Estimated by a model fitted to DFT

{"compound": "CaF2", "space_group": "Fm-3m", "system": "Na on Ca's site next to Sb on Ca's site", "method": "ML-predicted HSE06 hybrid DFT", "remark": "shallow levels aren't counted", "(+/0) CTL above the VBM [eV]": 0.9}
{"compound": "polar orthorhombic hafnium oxide", "space_group": "#29", "system": "complex of Ta substituting for Hf and Se substituting for O", "method": "estimated HSE06 hybrid DFT", "remark": "shallow levels aren't counted", "(0/-) CTL above the VBM [eV]": 4.86}
{"compound": "sapphire (alumina)", "system": "complex of Y substituting for Al and Mn substituting for Al", "method": "ML-predicted HSE06 hybrid DFT", "remark": "shallow levels aren't counted", "(+/0) CTL above the VBM [eV]": 2.22}
{"compound": "hexagonal lanthanum oxide", "system": "complex of N substituting for O and Cu substituting for La", "method": "surrogate HSE06 hybrid DFT", "remark": "shallow levels aren't counted", "(+/0) CTL above the VBM [eV]": 2.31}
{"compound": "diamond-cubic germanium", "space_group": "#227", "system": "complex of a Be interstitial defect and a substitutional Nb impurity", "method": "surrogate HSE06 hybrid DFT", "remark": "shallow levels aren't counted", "(+/-) CTL above the VBM [eV]": 0.73}
{"compound": "α-beryllium oxide", "system": "complex of Zn substituting for Be and As substituting for O", "method": "ML-HSE06 hybrid DFT", "remark": "shallow levels aren't counted", "(-/3-) CTL above the VBM [eV]": 8.81}
{"compound": "α-quartz SiO2", "space_group": "P3221", "system": "Li on Si's site next to interstitial Be", "method": "ML-predicted HSE06 hybrid DFT", "remark": "shallow levels aren't counted", "(0/-) CTL above the VBM [eV]": 3.64}
{"compound": "wurtzite gallium nitride", "system": "complex of a K interstitial defect and a Be interstitial defect", "method": "estimated HSE06 hybrid DFT", "remark": "shallow levels aren't counted", "(3+/+) CTL above the VBM [eV]": 2.89}
{"compound": "β-Ga2O3", "space_group": "C2/m", "system": "C on O's site next to Ge on Ga's site", "method": "ML-HSE06 hybrid DFT", "remark": "shallow levels aren't counted", "(5+/+) CTL above the VBM [eV]": 1.95}
{"compound": "sinoite (disilicon dinitride oxide)", "system": "complex of W substituting for Si and P substituting for Si", "method": "estimated HSE06 hybrid DFT", "remark": "shallow levels aren't counted", "(2+/+) CTL above the VBM [eV]": 2.16}
{"compound": "HfZrO4", "space_group": "Pc", "system": "B on Hf's site next to Mg on Hf's site, an ordered alloy", "method": "estimated HSE06 hybrid DFT", "remark": "shallow levels aren't counted", "(3-/5-) CTL above the VBM [eV]": 5.5}
{"compound": "cubic boron arsenide", "system": "complex of Se substituting for As and P substituting for As", "method": "estimated HSE06 hybrid DFT", "remark": "shallow levels aren't counted", "(+/-) CTL above the VBM [eV]": 1.73}
{"compound": "2H-tungsten diselenide", "system": "complex of O substituting for Se and Cu substituting for W", "method": "ML-predicted HSE06 hybrid DFT", "remark": "shallow levels aren't counted", "(2-/3-) CTL above the VBM [eV]": 1.34}
{"compound": "zinc-blende GaP", "space_group": "F-43m", "system": "Mn on Ga's site next to interstitial N", "method": "ML-HSE06 hybrid DFT", "remark": "shallow levels aren't counted", "(0/-) CTL above the VBM [eV]": 0.77}
{"compound": "rutile SnO2", "space_group": "P42/mnm", "system": "Si on O's site next to interstitial H", "method": "ML-predicted HSE06 hybrid DFT", "remark": "shallow levels aren't counted", "(3+/+) CTL above the VBM [eV]": 1.83}
{"compound": "monoclinic ZrO2", "space_group": "P21/c", "system": "Ga on Zr's site next to interstitial N", "method": "ML-predicted HSE06 hybrid DFT", "remark": "shallow levels aren't counted", "(2+/+) CTL above the VBM [eV]": 1.56}